According to ML-HSE06 hybrid DFT, Cu5Te8 (space group No. 12) has an estimated band gap Eg of 0.00 eV.
At the ML-r2SCAN+rVV10 level, Sc2Sn2O5 (space group No. 11) shows an estimated band gap Eg of 1.71 eV.